Estimates, from a fitted model

# ML-estimated bulk modulus [gigapascals]; ML-estimated thermal conductivity κ [W/(m K)]
Na6Cu3Si8O22 57, 3.36
K2CeAs2O8 46.3, 2.43
Tm2Te3 40.6, 1.53
Sc2HgS4 83, 2.05
TiAsPt 166, 3.13
GaAgSe1.94S0.06 53, 0.78
N0.95As0.05 4.83, 1.63
Er2Ti4N6C 222, 12.0